Approximate values from a learned model for known or invented materials:

UO3 in P-1, interstitial Fe; ML-HSE06 (remark: further charges may be stable); (0/+1) donor level above the valence band: 2.70 eV
Hg2RuO4 in Fddd, ruthenium interstitial; ML-HSE06 (remark: further charges may be stable); (0/+1) donor level above the valence band: 1.39 eV
Cs2PbBr3Cl in Immm, substitutional barium impurity at the cesium site; ML-r2SCAN+rVV10 with HSE06 band edges (remark: further charges may be stable); (0/+1) donor level above the valence band: 2.39 eV
Cu2MgSiTe4 in I-42m, substitutional actinium impurity at the copper site; ML-r2SCAN+rVV10 with HSE06 band edges (remark: further charges may be stable); (0/+1) donor level above the valence band: 0.91 eV
tellurium in P3121, interstitial hydrogen atom; ML-r2SCAN+rVV10 with HSE06 band edges (remark: further charges may be stable); (0/+1) donor level above the valence band: 0.53 eV
BaSr4Te5 in I4/mmm, vacancy on the strontium sublattice; ML-r2SCAN+rVV10 with HSE06 band edges (remark: further charges may be stable); (0/+1) donor level above the valence band: 0.10 eV
PtSe in P42/mmc, interstitial lithium atom; ML-r2SCAN with HSE06 band edges (remark: further charges may be stable); (0/+1) donor level above the valence band: 1.22 eV
Ca6SiO8 in Fm-3m, oxygen interstitial; ML-r2SCAN with HSE06 band edges (remark: further charges may be stable); (0/+1) donor level above the valence band: 0.93 eV
ZnSn2O5 in P1, vacancy on the oxygen sublattice; ML-HSE06 (remark: further charges may be stable); (0/+1) donor level above the valence band: 2.42 eV
AgGaP2Se6 in P-31c, substitutional bromine impurity at the selenium site; ML-r2SCAN+rVV10 with HSE06 band edges (remark: further charges may be stable); (0/+1) donor level above the valence band: 0.87 eV
In12SbAs9P2 in Pccn, P vacancy; ML-HSE06 (remark: further charges may be stable); (0/+1) donor level above the valence band: 0.48 eV
Mg3H4O in P-3m1, substitutional fluorine impurity at the oxygen site; ML-r2SCAN with HSE06 band edges (remark: further charges may be stable); (0/+1) donor level above the valence band: 4.51 eV
K3NaGa4O8 in P21/c, gallium-on-potassium antisite; ML-HSE06 (remark: further charges may be stable); (0/+1) donor level above the valence band: 2.81 eV
TiSn3O8 in Immm, interstitial copper atom; ML-HSE06 (remark: further charges may be stable); (0/+1) donor level above the valence band: 3.31 eV
K3Ag3Bi2 in R-3m, vacancy on the potassium sublattice; ML-HSE06 (remark: further charges may be stable); (0/+1) donor level above the valence band: 0.01 eV
Sr5Bi3F in I4/mcm, substitutional europium impurity at the strontium site; ML-r2SCAN+rVV10 with HSE06 band edges (remark: further charges may be stable); (0/+1) donor level above the valence band: 0.07 eV
Ag2InGaO4 in P-3m1, interstitial hydrogen atom; ML-r2SCAN with HSE06 band edges (remark: further charges may be stable); (0/+1) donor level above the valence band: 1.72 eV
BaCaYSbO6 in F-43m, vacancy on the barium sublattice; ML-r2SCAN with HSE06 band edges (remark: further charges may be stable); (0/+1) donor level above the valence band: 0.66 eV
Sr2SnS4 in P63/mmc, vacancy on the sulfur sublattice; ML-HSE06 (remark: further charges may be stable); (0/+1) donor level above the valence band: 1.19 eV
Mg2TaN3 in C2/m, substitutional titanium impurity at the magnesium site; ML-HSE06 (remark: further charges may be stable); (0/+1) donor level above the valence band: 2.09 eV
Cu2VO2(AsO4) in P-1, arsenic-on-vanadium antisite; ML-HSE06 (remark: further charges may be stable); (0/+1) donor level above the valence band: 0.46 eV
YBe9AlN8 in Pmc21, Zr on Y's site; ML-r2SCAN with HSE06 band edges (remark: further charges may be stable); (0/+1) donor level above the valence band: 3.20 eV
Cu3TaTe4 in P-43m, In on Ta's site; ML-HSE06 (remark: further charges may be stable); (0/+1) donor level above the valence band: 0.05 eV
Li4UO5 in I4/m, N on O's site; ML-r2SCAN with HSE06 band edges (remark: further charges may be stable); (0/+1) donor level above the valence band: 1.00 eV
barium orthosilicate in Pnma, substitutional chlorine impurity at the oxygen site; ML-r2SCAN with HSE06 band edges (remark: further charges may be stable); (0/+1) donor level above the valence band: 5.06 eV
FrLi5(BO3)2 in C2/c, La on B's site; ML-r2SCAN with HSE06 band edges (remark: further charges may be stable); (0/+1) donor level above the valence band: 1.21 eV
SrAu2O4 in I41/a, interstitial Sr; ML-r2SCAN with HSE06 band edges (remark: further charges may be stable); (0/+1) donor level above the valence band: 2.38 eV
Mg6Cd9Te4Se5S6 in P-1, Se on Cd's site; ML-HSE06 (remark: further charges may be stable); (0/+1) donor level above the valence band: 0.28 eV
indium phosphide in F-43m, vacancy on the phosphorus sublattice; ML-DD-RSH-CAM (remark: further charges may be stable); (0/+1) donor level above the valence band: 1.14 eV
SrWON2 in P31, substitutional fluorine impurity at the oxygen site; ML-r2SCAN with HSE06 band edges (remark: further charges may be stable); (0/+1) donor level above the valence band: 1.74 eV
CdMg2O3 in Immm, substitutional gallium impurity at the magnesium site; ML-DD-RSH-CAM (remark: further charges may be stable); (0/+1) donor level above the valence band: 4.69 eV
YMo2AsO9 in C2/c, interstitial hydrogen atom; ML-HSE06 (remark: further charges may be stable); (0/+1) donor level above the valence band: 2.89 eV